Every entry in this file is a machine-learned estimate of what the listed functional would return, not a calculated or measured result. Some random noise has been added.

The predicted interstitial trapping energy (energy before capture minus energy after, neutral charge states throughout) for the Mn interstitial trapped by a dopant-vacancy complex of composition AlV in Si (silicon), using surrogate HSE06, is 2.3 eV.
The value we adopt for the surrogate HSE06 interstitial binding energy (relative to the existing neutral cluster and a distant neutral interstitial, positive if bound) of the complex formed when the Ag interstitial joins a vacant site bordered by four As in substitutional positions in diamond cubic Si (Fd-3m) is 3.4 eV.
Within surrogate HSE06, the complex binding energy for neutral defects (positive = bound) for the Mn_Si–Li_i pair in Si-I comes to about 1.49 eV.
The E$_{bind}$ for neutral pair from neutral constituents (energy cost of separating the pair) for the Hf$_\text{i}$-Ru$_\text{i}$ complex in zincblende Si$_{0.5}$Ge$_{0.5}$ (modeled as an ordered alloy), according to surrogate HSE06, is about 1.4 eV.
This section concerns B on Si's site next to C on Ge's site in zinc-blende SiGe (F-43m, an ordered alloy), whose binding energy Eb (neutral pair from neutral constituents, positive = bound) in surrogate HSE06 is -0.5 eV.
This section concerns the dopant-decorated vacancy Sb2Bi2V in diamond cubic Si (Fd-3m) (remark: all defects neutral), whose total vacancy-dopant binding energy in surrogate HSE06 is about 6.7 eV.
We consider $\mathrm{Ta_{i}}$–$\mathrm{Pt_{Ge}}$ in zinc-blende SiGe (F$\bar{4}$3m, ordered mixed crystal), for which the surrogate HSE06 pair binding energy for neutral defects (positive if bound) is about 1.8 eV.
What does surrogate HSE06 give for the complex binding energy for neutral pair from neutral constituents (energy released on pairing) of the manganese–sodium complex (Mn(Ge)–Na(i)) in zinc-blende Si0.5Ge0.5 (ordered alloy structure)? 1.2 eV.
The interstitial trapping energy obtained with surrogate HSE06 for one Pt atom in an interstitial position attached to a single Sn3V defect in germanium (Ge) (remark: all defects neutral) is about 3.2 eV.
Our surrogate HSE06 estimate of the pairing energy (neutral pair from neutral constituents, isolated defects minus complex) for the Ag–Ta complex (Ag_{i}–Ta_{Ge}) in zinc-blende SiGe (an ordered alloy) is about 1.1 eV.
Here the neutral-interstitial binding energy for the Sn3V complex in Si (silicon) after capturing the S_i defect is given by surrogate HSE06 as 3.96 eV.
With surrogate HSE06, the attachment energy (one extra neutral interstitial joining a neutral cluster, positive if bound) for the complex formed when one S atom in an interstitial position joins a cluster of one N substituted next to a vacancy in Si-I is about 5.6 eV.
For a system consisting of the scandium-tungsten pair (Sc_Si–W_i) in diamond cubic Si (Fd-3m, cubic), the surrogate HSE06 Eb (neutral defects, isolated defects minus complex) is 1.87 eV.
The binding energy (positive if they attract) (between neutral defects) that surrogate HSE06 assigns to the Fe_i-Cu_Ge complex in Ge is about 1.47 eV.
Method: surrogate HSE06; property: neutral-interstitial binding energy; structure: the complex formed when an interstitial Fe atom joins a complex of one vacancy and one P on adjoining lattice sites in α-germanium; value: 4.1 eV.
